Estimates from a network trained on simulations for known or invented materials

ML-HSE06 on a learned potential's paths gives copper vacancy diffusion in Cu₂(AsO₄)F in C2/c, No. 15 (ion charge: 2, path: the easiest) a migration energy barrier of 0.98 eV.
ML-r2SCAN on a learned potential's paths gives selenium vacancy diffusion in ordered CdSe₁.₅S₀.₅ in P2₁, No. 4 (ion charge: 1, path: the easiest) a migration energy barrier of 0.91 eV.
ML-r2SCAN on a learned potential's paths gives oxygen interstitial migration in Sc₃BiPO in P2₁/m, No. 11 (path: the easiest) a migration energy barrier of 1.06 eV.
ML-r2SCAN on a learned potential's paths predicts that oxygen vacancy diffusion in YLa₃O₆ in P4₂/nmc, No. 137 (ion charge: -2, path: the easiest) has a migration energy barrier of 0.72 eV.
ML-r2SCAN on a learned potential's paths gives O migration by the vacancy mechanism in MgMoO4 in P2/c (charge: -2, path: the easiest) a migration energy barrier of 1.02 eV.
ML-r2SCAN on a learned potential's paths predicts that palladium interstitial migration in Nb₆PdSn in C2/m, No. 12 (path: the easiest) has a migration energy barrier of 0.48 eV.
ML-r2SCAN on a learned potential's paths predicts that fluorine vacancy diffusion in BaSrMg₃F₁₀ in P2₁/c, No. 14 (ion charge: 1, path: the easiest) has a migration energy barrier of 0.26 eV.
ML-HSE06 on a learned potential's paths gives magnesium interstitial migration in Mg₂ZrO₄ in P4₃22, No. 95 (ion charge: 2, path: the easiest) a migration energy barrier of 0.60 eV.
ML-HSE06 on a learned potential's paths predicts that barium vacancy diffusion in Ba₃Ti₂O₇ in I4/mmm, No. 139 (ion charge: 2, path: the easiest) has a migration energy barrier of 2.32 eV.
ML-r2SCAN on a learned potential's paths predicts that arsenic vacancy diffusion in Ti₃As₄ in Pnma, No. 62 (ion charge: -3, path: the easiest) has a migration energy barrier of 0.85 eV.
ML-r2SCAN on a learned potential's paths gives P migration by the vacancy mechanism in Sm2V4NiP9 in P4mm (path: the easiest) a migration energy barrier of 0.84 eV.
ML-HSE06 on a learned potential's paths gives Be migration by the vacancy mechanism in Zn2BeSe3 in I-4m2 (charge: 2, path: the easiest) a migration energy barrier of 1.40 eV.
ML-r2SCAN+rVV10 on a learned potential's paths gives arsenic interstitial migration in aluminium arsenide in F4̄3m, No. 216 (path: the easiest) a migration energy barrier of 0.71 eV.
ML-r2SCAN on a learned potential's paths gives strontium vacancy diffusion in Sr₂Ca₁₇ in R3̄m, No. 166 (path: the easiest) a migration energy barrier of 0.69 eV.
ML-HSE06 on a learned potential's paths gives zinc vacancy diffusion in zinc tungsten oxide in P2/c, No. 13 (ion charge: 2, path: the easiest) a migration energy barrier of 1.28 eV.
ML-r2SCAN on a learned potential's paths predicts that Ag migration by the vacancy mechanism in La5CuAg4 in Im-3 (path: the easiest) has a migration energy barrier of 0.66 eV.
ML-r2SCAN+rVV10 on a learned potential's paths gives S migration by the vacancy mechanism in BaHfS3 in R-3c (charge: -2, path: the easiest) a migration energy barrier of 0.79 eV.
ML-r2SCAN on a learned potential's paths gives barium vacancy diffusion in Cs₂BaCd₂O₄ in C2/m, No. 12 (ion charge: 2, path: the easiest) a migration energy barrier of 1.47 eV.
ML-r2SCAN on a learned potential's paths predicts that vanadium vacancy diffusion in Y₅V₅Si₄Ge₃ in Immm, No. 71 (path: the easiest) has a migration energy barrier of 1.60 eV.
ML-r2SCAN on a learned potential's paths gives germanium vacancy diffusion in germanium in Fd3̄m, No. 227 (path: the easiest) a migration energy barrier of 0.37 eV.
ML-r2SCAN+rVV10 on a learned potential's paths gives selenium interstitial migration in CsLuGeSe₃ in P2₁/m, No. 11 (path: the easiest) a migration energy barrier of 0.50 eV.
ML-r2SCAN on a learned potential's paths gives zirconium interstitial migration in Zr₃SiC₂ in P6₃/mmc, No. 194 (path: the easiest) a migration energy barrier of 1.42 eV.
ML-r2SCAN on a learned potential's paths predicts that lead vacancy diffusion in Pb₂ZrGeO₆ in P2₁2₁2, No. 18 (ion charge: 2, path: the easiest) has a migration energy barrier of 2.32 eV.
ML-r2SCAN+rVV10 on a learned potential's paths gives niobium vacancy diffusion in niobium monotelluride in P3̄m1, No. 164 (path: the easiest) a migration energy barrier of 1.99 eV.